Estimates, from a fitted model

Columns: ML-estimated highest phonon frequency [cm-1]; ML-estimated rigidity modulus [GPa]
Zr₁.₀₁₀₄Nb₀.₀₀₉₇Si₀.₂₉₁₃Ge₀.₆₇₉₆P₀.₀₀₇₃O₄ 890 88
CoCeSbO 430 45.7
Sm3ScO6 (P-1) 630 67
Ho(GaGe)₂ 240 36.3
Ba₀.₈₂Sr₀.₁₈MnO₃ 650 56
Na₂In₂F₆ 490 14.6
EuHO₂ 1600 43.6
Nd3CuO (Imma) 300 27.9
Na₂Y₂Ti₃O₁₀ 840 78
rhombohedral boron monoselenide (R-3m) 1000 36.9
NaAl(SO4)2 1300 34.6
Al₆Ni₂Pd₃F₂₈ 710 45.5
CsFeBiO₃ 660 19.1
K₇PN₄ 860 11.2
monoclinic Cs₂HMn(ON)₆ (P2₁/c) 2400 10.0
Na₆Fe₂Pd₃Cl₂₂ 360 7.4